Learned estimates of DFT results for possibly hypothetical materials.

Formula; Space group; Method; Valence-band hole effective mass within the ab plane [m_0]
lithium cadmium oxide LiCdO; #139; ML-r²SCAN; 0.91